Neural-network predictions for materials that may not exist:

[ML-r2SCAN+rVV10 with HSE06 band edges] I4/mcm CuAl2(211) on P21/c Ca3WO6(001) (remark: this method failed a lab check): barrier height ΦBn = 0.42 eV
[ML-r²SCAN] YB12 on AlN(10-10): interfacial energy γ = 2.60 J/m²
[ML-HSE06] CsSbCl4 [P2/c]: estimated band-gap energy = 4.03 eV
[ML-r2SCAN+rVV10 with HSE06 band edges] Au(111)–CeO2(111) interface: barrier height ΦBn = 0.99 eV
[ML-r2SCAN+rVV10 with HSE06 band edges] Ag(001)–BeO(10−10) interface: barrier height ΦBn = 5.08 eV
[ML-PBEsol] In4Au3As [P-43m]: B0 = 76 GPa
[ML-r²SCAN] amorphous Si0.57La0.16Al0.15B0.12O1.343N0.295 (remark: a learned potential made the glass): static k value = 8.3
[ML-r²SCAN] NiSi on Ga2AsP(001): interfacial energy γ = 1.35 J/m²
[ML-r²SCAN] Cs2SnGeF10 [P-3m1]: electron effective mass m* = 0.78 m₀
[an ML model of the study of adsorption in HSE06 (starting from r2SCAN's structures)] Sr10As2S7 [P21/c], (110) surface: hybrid-DFT (HSE06) adsorption energy for *S = -1.22 eV
[ML-r²SCAN] FeCo4Rh3 [C2]: estimated band-gap energy = 0.00 eV
[ML-r2SCAN+rVV10] (102)-oriented Cd3ZnSe4 surface [I-42m], from the bulk band edges: IP = 5.98 eV
[ML-r2SCAN+rVV10] (0001)-oriented Sr12Cr3BiAs2S2 surface [P-3m1]: E_surf = 0.56 J/m²
[ML-r2SCAN+rVV10] Cd(0001)–layered boron nitride-type BN(0001) interface (remark: this method failed a lab check): W_sep = 0.37 J/m²
[ML-r2SCAN+rVV10] film of R3m InSe(0001) on P-31c Ti6O(10-10) (remark: this method failed a lab check): W_sep = 2.50 J/m²
[ML-HSE06 + SOC] In0.75Ga0.25As0.625Sb0.375–InP0.5Sb0.5 heterointerface grown on GaSb(001) (remark: this method failed a lab check): ΔEc (second layer relative to the first layer) = 0.31 eV